formula  space group  method  ε2^inter(2 eV)
Ni4Rh4Zn  I4/mmm  ML-r²SCAN  26.8